Values estimated by a neural network for possibly hypothetical materials:

According to ML-r2SCAN meta-GGA, the Au3Ag–ZrO2 interface (remark: a learned potential made the glass; this method failed a lab check) has an effective gate work function φm,eff of 4.54 eV.
According to ML-r2SCAN meta-GGA, the crystalline Ru3Hf–SiO2 interface (remark: a learned potential made the glass; this method failed a lab check) has an effective gate work function φm,eff of 4.21 eV.